Approximate values from a learned model for real and hypothetical materials (not simulated directly):

With ML-r²SCAN+rVV10 with HSE06 band edges, we obtain for R32 Ni3Se2(10-11) on Pm-3m Mg3NF3(100) (remark: this method failed a lab check) a Schottky barrier height for electrons of 3.00 eV. Calculations on rock-salt HoAs(100)/perovskite GdScO3(001) with ML-r²SCAN+rVV10 with HSE06 band edges (remark: this method failed a lab check; 4f levels left out) yield a Schottky barrier height for electrons of 3.05 eV. With ML-r²SCAN+rVV10 with HSE06 band edges, we obtain for cubic LiZn(110)/sillenite Bi12SiO20(100) (remark: this method failed a lab check) a Schottky barrier height for electrons of 0.60 eV. With ML-r²SCAN+rVV10 with HSE06 band edges, we obtain for Pbcn W2C(010) on F-43m CdS(110) (remark: this method failed a lab check) a Schottky barrier height for electrons of 0.06 eV.